Formula, Theory, Schottky barrier Φ_n [eV]
Cr(110) on K-ended KMgF3(001) (cubic perovskite structure), ML-r2SCAN+rVV10 with HSE06 band edges, 4.3